Machine-learning estimates, not calculations

{"formula": "alumina", "sg": "C2/m, monoclinic", "case": "Sc_i diffusion, θ-phase, charge state +3", "xc": "estimated DFT-r2SCAN", "migration barrier [eV]": 1.18}